Rough figures, taken from calculations and perturbed at random.

The approximate r2SCAN functional places the lowest energy found relative to the nearest pair (charge -2, 4.52 Å apart) for an oxygen–hafnium divacancy in monoclinic hafnium oxide (P2_1/c) at about 1.8 eV.
With exchange and correlation described by approximate r2SCAN with HSE06 band edges, the electron barrier for ZnO(0001) covered by TaRu (remark: this method failed its lab check) is about -1.17 eV.
Approximate r2SCAN predicts the free energy of segregation to grain boundaries for the Ru(Zr) alloy at 850 K to be -0.50 eV.
The approximate r2SCAN prediction for the top of the highest hop in which the guest moves of Va_Ti-mediated Y_Ti diffusion in anatase titanium dioxide (I4_1/amd, net charge -5) (remark: The guest and the vacancy have formal charges of one sign, so they may repel, and be kept together only by the definition) is about 1.36 eV.
Turning to the PdCoO2(01-12) [R-3m]/Cr2AlC(10-10) [P6_3/mmc] interface, the approximate r2SCAN+rVV10 work of separation amounts to 2.79 J/m².
Here the hole barrier from the first layer into the second for GaAs/In0.25Ga0.75As, coherently strained to (001)-oriented GaAs is given by approximate HSE06+SOC as -0.29 eV.
